At the ML-r²SCAN level, lanthanum monotelluride on SiGe(110) shows a specific interfacial energy of 0.65 J m⁻².
According to ML-r²SCAN, Ti2Nb2O9 [Cmmm] has a formation energy per atom of -3.05 eV atom⁻¹.
According to ML-r²SCAN, the orthorhombic Ag4Ca2In5 (130) surface [Immm, No. 71] has a work function Φ of 3.78 eV.
According to ML-r2SCAN+rVV10, ditantalum boride (101) (I4/mcm)/CdZnTe2(100) (P-4m2) [zincblende (110)] (remark: this method failed a lab check) has a work per unit area to separate the interface into two free surfaces of 2.02 J m⁻².
According to ML-r2SCAN+rVV10, amorphous Ge75Sn21Al4 oxide (remark: a learned potential made the glass) has a density of 4.28 g/cm³.
According to ML-r2SCAN+U+rVV10, the orthorhombic NiO6V2 (100) surface [Pmm2, No. 25] has an ionization potential of 8.20 eV.
According to ML-r²SCAN, CoIn3 on F-terminated diamond(001) has a specific interfacial energy of -3.51 J m⁻².
At the ML-r²SCAN level, triclinic KO9P3Pb [P-1, No. 2] shows a high-frequency dielectric constant of 2.76.
According to ML-r2SCAN+rVV10, cadmium fluoride (111) covered by lead(001) (remark: this method failed a lab check) has a reversible work per unit area to separate the interface into two free surfaces of 0.44 J m⁻².
At the ML-HSE level, the point defect Mg_As in monoclinic As2Te3 [C2/m, No. 12] (remark: further charges may be stable) shows a (0/−1) CTL above the VBM of 0.01 eV.
According to ML-r2SCAN+rVV10 with HSE06 band edges, 1L bismuth oxychloride/rhodium(110) (remark: this method failed a lab check) has an n-type Schottky barrier height of -0.22 eV.
At the ML-r2SCAN on a learned potential's paths level, vacancy-mediated Ga self-diffusion in cubic As7Ga8Sb [F-43m, No. 216] (ion charge: 3, path: the easiest) shows a migration energy ΔEm of 2.00 eV.
At the ML-r2SCAN+rVV10 with HSE06 band edges level, 1L bismuth oxychloride/vanadium nitride (100) (remark: this method failed a lab check) shows an n-type Schottky barrier height of -0.39 eV.
According to an ML model of a dielectric-dependent hybrid with spin–orbit coupling, SrTiO3/YLuO3 on NdScO3(001) (remark: this method failed a lab check) has a conduction band step from the first layer to the second layer of 3.16 eV.
At the ML-r2SCAN+U level, tetragonal Ba2MoO6Ti [I4/mmm, No. 139] shows a predicted bandgap energy of 0.60 eV.
According to ML-r2SCAN+rVV10 with HSE06 band edges, potassium zinc fluoride (110) (Pm-3m) on top of barium stannate (110) (Pm-3m) has a valence band step from the substrate to the film of -1.29 eV.
At the ML-r2SCAN+rVV10 with HSE06 band edges level, monolayer WS2 on Ti3C2Cl2 (remark: this method failed a lab check) shows an n-type Schottky barrier height of 0.83 eV.
At the ML-r2SCAN+rVV10 with HSE06 band edges level, Ba3In2O6(001) (I4/mmm) with an Y5Si3(10-10) (P63/mcm) overlayer (remark: this method failed a lab check) shows an n-type Schottky barrier height of -0.39 eV.
At the ML-r²SCAN level, Hf6NiAs2 [P-62m] shows a predicted bandgap energy of 0.00 eV.
According to ML-r2SCAN+D3, glassy As50Se42Si8 (remark: a learned potential made the glass) has an energy of formation (E_form) of -0.05 eV atom⁻¹.
According to ML-r²SCAN, monoclinic O4PoTi [Cc, No. 9] (remark: without LO-TO splitting) has a highest optical phonon frequency at Γ of 784 cm^-1.
According to ML-r²SCAN, monoclinic In3S13Sm3Sr3 [P2, No. 3] has a r2SCAN-calculated ε_inf of 6.32.
At the ML-r²SCAN level, the tetragonal Ni5PZr (101) surface [P4/mmm, No. 123] shows a work function Φ of 4.24 eV.
At the ML-r2SCAN+rVV10 level, monolayer WSi2N4 on Sb(0001) shows an ideal work of separation (unrelaxed) of 0.25 J m⁻².